At the ML-r2SCAN level, the V₄Mo₃Tc(3 1 4) surface [I4/mmm] shows a surface energy of 3.3 J/m2.
According to ML-r2SCAN+rVV10, a two-layer AgBiAs₂Se₆ slab (remark: this method failed a lab check) has a work of separation of 0.29 J/m².
At the ML-r2SCAN+rVV10 level, SrAg₂Te₂ [Pnma] shows a hole mass of 0.5 m_e.
At the ML-r2SCAN level, Ca₄Te₂O₉ [P3̄c1] shows a static dielectric constant of 14.
According to ML-r2SCAN, the TaMnS₂(112̄1) surface [P3̄m1] has a surface energy of 0.7 J/m2.
At the ML-r2SCAN level, a solid solution of phosphorus in aluminum at a temperature of 850 K shows a free energy of segregation to grain boundaries of -0.6 eV.
At the ML-r2SCAN level, neutral Va_Ta in Ta₅Ga₃ [I4/mcm] (Ta-rich conditions) shows a formation energy of 2.5 eV.
According to ML-r2SCAN, amorphous Si72Y28 (remark: a learned potential made the glass; the modulus is about 15% above a fully relaxed glass's) has a Young's modulus of 87 GPa.
At the ML-r2SCAN, quasi-harmonic to first order level, manganese(II) molybdate (MnMoO₄) [P1̄] shows a mean linear thermal expansion at 300 K by r2SCAN of 9 10⁻⁶/K.
At the ML-r2SCAN level, the Y(CN₂)F(1 1 0) surface [Cmcm] (from the bulk band edges) shows an ionization potential of 6.3 eV.
According to ML-HSE06 on a learned potential's paths, Ca migration by the vacancy mechanism in Ca2Nd2O5 [Ima2] (charge: 2, path: the easiest) has a migration barrier of 1.3 eV.
According to ML-r2SCAN+U, SbCo2O5 [P1] has a formation energy of -1.4 eV/atom.
At the ML-HSE06 level, CsK₂SrBr₅ [I4/mcm] shows a predicted band gap of 5.2 eV.
At the ML-HSE06 level, C₁₀H₄Ba₂O₉ [C2/c] shows an electronic permittivity of 2.9.
At the ML-r2SCAN+rVV10 level, the 1L PdS₂/ZrSiSe interface shows a unrelaxed work of separation of 0.3 J/m².
According to ML-HSE06, N_S in zirconium trisulphide (ZrS₃) [P2₁/m] (remark: further charges may be stable) has a transition level above valence band (0/-1) of 1.2 eV.
At the ML-r2SCAN level, BaZr6 [Cmcm] shows a predicted band gap of 0.0 eV.
At the ML-r2SCAN+rVV10 level, the hexagonal Mg(0001)/cubic CaO(100) interface (remark: this method failed a lab check) shows a work of separation of 0.6 J/m².
According to ML-r2SCAN with HSE06's shift, amorphous Ta₁₉.₈Hf₁₀.₂O₇₀ (remark: a learned potential made the glass; this method failed a lab check) has a predicted Tauc gap of 4.8 eV.
According to ML-r2SCAN+rVV10, Te₂O₂F₂ [C2] has a formation energy of -1.3 eV/atom.
At the ML-r2SCAN level, one germanium and one silver atom with their lattice sites swapped in Ag₃Ge₇ [Im3̄m] (charge: 0) shows an energy to exchange two nearby atoms of 0.5 eV.
According to ML-r2SCAN, Hf in Cu at 500 K has a free energy of segregation to grain boundaries of -0.9 eV.
At the ML-r2SCAN level, the a-ZrO₂/Cr₃Al interface, interfacial oxygen 4.5 nm⁻² (remark: a learned potential made the glass) shows a unrelaxed work of separation of 3.0 J/m².
At the ML-HSE06 with spin–orbit coupling level, the interface of AlₓGa₁₋ₓN (x = 0.875) with In₀.₀₆₂₅Al₀.₇₅Ga₀.₁₈₇₅N, pseudomorphic on AlN(0001) (remark: this method failed a lab check) shows an electron barrier from the first layer into the second of -0.5 eV.
At the ML-DD-RSH-CAM level, Mg_Cu in CuInZrSe₃ [Cmcm] (remark: further charges may be stable) shows a transition level above valence band (+1/0) of 0.8 eV.
According to ML-r2SCAN+rVV10, the hexagonal NbGe₂(101̄0)/cubic BaS(100) interface (remark: this method failed a lab check) has a work of separation of 1.0 J/m².
At the ML-r2SCAN+rVV10 level, a dilute Ge solute in Bi [R-3m] shows a heat of solution from its element of 0.7 eV.
According to ML-r2SCAN, BaZn2Ge2 [P4/nmm] has a plasma frequency of 4.9 eV.
According to ML-r2SCAN with HSE06 band edges, As_P in Au₃SnP₇ [P2₁/m] (remark: further charges may be stable) has a transition level above valence band (0/-1) of 0.6 eV.
At the ML-r2SCAN+rVV10 with HSE06 band edges level, the 1L GaS/PdTe₂ interface (remark: this method failed a lab check) shows an electron barrier of 1.1 eV.
According to ML-DD-RSH-CAM with spin-orbit coupling, Cu₂ZnSiTe₃S [Cm] has a predicted band gap of 1.2 eV.
According to ML-r2SCAN, the (01-11) surface of ScAl2F9 [P-3m1] has a surface energy of 0.9 J/m2.